Estimated by a model fitted to DFT

Crystal; Theory; Remark; Ideal work of separation (W_sep) [J/m^2]
FePt(001) on top of LaGaO3(110); ML-estimated r2SCAN+rVV10; this method failed a lab check: work of separation; 1.55
P21/m Pt6Si5(001) on P-3m1 La2O3(0001); ML-estimated r2SCAN+rVV10; this method failed a lab check: work of separation; 1.61
Fm-3m Au(110) on P-3m1 CaCd2Sb2(01-11); ML-estimated r2SCAN+rVV10; this method failed a lab check: work of separation; 1.53
Ti2N(110) on top of Pt2Te3(0001); ML-estimated r2SCAN+rVV10; -; 2.49
P63/mmc TiSe(10-10) on Pnma NiGe(011); ML-estimated r2SCAN+rVV10; -; 1.09
ScTe(10-10) on top of Sc5Ge3(0001); ML-estimated r2SCAN+rVV10; -; 1.13
YVO4(100) on top of CaIr2P2(10-10); ML-estimated r2SCAN+rVV10; -; 1.25
NiB(111) on top of tetragonal YSi2(101); ML-estimated r2SCAN+rVV10; -; 2.44
Pd(110) on top of BaBr2(101); ML-estimated r2SCAN+rVV10; this method failed a lab check: work of separation; 0.88
Cu3Al(100) on top of AuZn(100); ML-estimated r2SCAN+rVV10; -; 2.66
ThNi2(0001) on top of Nb2C(011); ML-estimated r2SCAN+rVV10; -; 3.98
Pt(111) on top of RbAu(100); ML-estimated r2SCAN+rVV10; this method failed a lab check: work of separation; 1.65
Fm-3m PaAs(100) on Fm-3m Au(100); ML-estimated r2SCAN+rVV10; -; 2.33
Th3P4(110) on top of SrS(100); ML-estimated r2SCAN+rVV10; -; 0.77
Fe(100) on top of CuGaS2(110); ML-estimated r2SCAN+rVV10; this method failed a lab check: work of separation; 1.91
Ti2GaC(0001) on top of LaCuO3(11-20); ML-estimated r2SCAN+rVV10; -; 7.5
Gd2BiO2(001) on top of La3TaO7(001); ML-estimated r2SCAN+rVV10; this method failed a lab check: work of separation; 2.05
V2C(010) on top of YB2(11-20); ML-estimated r2SCAN+rVV10; -; 3.97
C2/m Gd3BiO3(100) on I41/a BaWO4(001); ML-estimated r2SCAN+rVV10; -; 0.84
P41212 Ti5Si4(101) on Pm-3m HfRu(110); ML-estimated r2SCAN+rVV10; -; 3.83
ZrRu(100) on top of Ba2ZrS4(001); ML-estimated r2SCAN+rVV10; this method failed a lab check: work of separation; 1.9
Hf5Te4(110) on top of ErSb(100); ML-estimated r2SCAN+rVV10; -; 0.83
PdP2O6(010) on top of AuBr(001); ML-estimated r2SCAN+rVV10; -; 0.21
NiAl(110) on top of ZnSnAs2(110); ML-estimated r2SCAN+rVV10; this method failed a lab check: work of separation; 1.61
CdF2(111) on top of CsHgF3(100); ML-estimated r2SCAN+rVV10; -; 0.64
P4/mmm FePt(001) on Pm-3m Cu3Au(100); ML-estimated r2SCAN+rVV10; -; 4.57
Tb(10-10) on top of LuMg(100); ML-estimated r2SCAN+rVV10; -; 2.13
Pt3Si(11-1) on top of YPtSb(100); ML-estimated r2SCAN+rVV10; this method failed a lab check: work of separation; 2.61
TiN(100) on top of Ag2SeO4(001); ML-estimated r2SCAN+rVV10; this method failed a lab check: work of separation; 1.49
Pm-3m SrHg(110) on Im-3m V(100); ML-estimated r2SCAN+rVV10; -; 1.92
hexagonal Co(10-11) on top of NbAs(001); ML-estimated r2SCAN+rVV10; -; 4.45
Hf3Si2(100) on top of Nb4O5(100); ML-estimated r2SCAN+rVV10; -; 3.9